Output of a DFT surrogate for real and hypothetical materials (not calculations):

According to ML-r2SCAN+rVV10 and PBEsol+U, Bi6MnTe10 (R-3m) has an ionic contribution to the dielectric constant of 47.
According to ML-r2SCAN, monoclinic Ga(SeO4)F (C2/c) has an ionic contribution to the dielectric constant of 4.3.
According to ML-PBEsol+U, RbS2AtO8 (C2/m) has an ionic contribution to the dielectric constant of 5.
According to ML-r2SCAN and r2SCAN+rVV10, Cs2Y3HfAl3S13 (P-3) has an ionic contribution to the dielectric constant of 5.
At the ML-r2SCAN and r2SCAN+rVV10 level, orthorhombic BAlSe3 (Cmc21) shows an ionic contribution to the dielectric constant of 2.4.
At the ML-r2SCAN+U and HSE06 level, trigonal CaZnCoF6 (P-31c) shows an ionic contribution to the dielectric constant of 4.4.
According to ML-r2SCAN, tetragonal Au2CuTi3O10 (I-4m2) has an ionic contribution to the dielectric constant of 25.
At the ML-r2SCAN level, hexagonal NaCaP3O9 (P-6c2) shows an ionic contribution to the dielectric constant of 3.1.
According to ML-r2SCAN and r2SCAN+rVV10, tetragonal MgSb2S4 (I-4) has an ionic contribution to the dielectric constant of 12.
According to ML-r2SCAN and r2SCAN+rVV10, SnSiSe4 (P-42c) has an ionic contribution to the dielectric constant of 2.9.
According to ML-r2SCAN, monoclinic RaCuScS3 (Pm) has an ionic contribution to the dielectric constant of 11.
According to ML-PBEsol+U, trigonal Ra2Ca14U2Sn7O35 (P3121) has an ionic contribution to the dielectric constant of 11.
According to ML-r2SCAN+U and HSE06, trigonal SrMnLaF6 (P-31c) has an ionic contribution to the dielectric constant of 7.
According to ML-r2SCAN and r2SCAN+rVV10, monoclinic SrSc2O4 (C2/m) has an ionic contribution to the dielectric constant of 13.
According to ML-r2SCAN and r2SCAN+rVV10, trigonal Ra2CaSe3 (P-3m1) has an ionic contribution to the dielectric constant of 8.
According to ML-r2SCAN, tetragonal ordered ZnSn0.5Ge0.5P2 (I-4) has an ionic contribution to the dielectric constant of 2.0.
At the ML-r2SCAN level, MgGaBO4 (Cmcm) shows an ionic contribution to the dielectric constant of 6.
At the ML-PBEsol+U level, BaPd3O7 (Pmmn) shows an ionic contribution to the dielectric constant of 5.
At the ML-r2SCAN and r2SCAN+rVV10 level, triclinic Bi6H12VN8O8 (P-1) shows an ionic contribution to the dielectric constant of 18.
According to ML-r2SCAN and r2SCAN+rVV10, monoclinic TlSbS2 (C2/c) has an ionic contribution to the dielectric constant of 22.
At the ML-r2SCAN+U and HSE06 level, monoclinic Mg(VO)2(PO4)2 (P21/c) shows an ionic contribution to the dielectric constant of 5.
At the ML-r2SCAN and r2SCAN+rVV10 level, CsRbSn2P2 (Pmmm) shows an ionic contribution to the dielectric constant of 3.8.
At the ML-r2SCAN and r2SCAN+rVV10 level, AgScV2Te4 (R3m) shows an ionic contribution to the dielectric constant of 5.
At the ML-r2SCAN and r2SCAN+rVV10 level, CuAlSn2P4 (I-42m) shows an ionic contribution to the dielectric constant of 1.8.
At the ML-r2SCAN+U and HSE06 level, rhombohedral SrLu3Fe3TiO12 (R3) shows an ionic contribution to the dielectric constant of 25.
At the ML-r2SCAN and r2SCAN+rVV10 level, trigonal GaGeAsTe (P3m1) shows an ionic contribution to the dielectric constant of 1.3.
According to ML-r2SCAN+U and HSE06, triclinic Na3Mn(PO4)2 (P-1) has an ionic contribution to the dielectric constant of 6.
According to ML-r2SCAN, orthorhombic BaGa2As4 (Cmmm) has an ionic contribution to the dielectric constant of 7.
According to ML-r2SCAN, rhombohedral Cs2Ba2Si4O11 (R-3m) has an ionic contribution to the dielectric constant of 5.
According to ML-r2SCAN, monoclinic Sr2LuTaO6 (C2/m) has an ionic contribution to the dielectric constant of 26.
According to ML-r2SCAN and r2SCAN+rVV10, orthorhombic BiInSe3 (Cmc21) has an ionic contribution to the dielectric constant of 15.
At the ML-r2SCAN and r2SCAN+rVV10 level, triclinic C11H11NOS2 (P-1) shows an ionic contribution to the dielectric constant of 0.8.